A fitted model's guesses (not calculations).

The (112̄0) facet of hexagonal Pm₇Si₃ (space group P6₃mc, hexagonal) was studied in ML-r2SCAN+rVV10, where its work function φ equals 2.84 eV.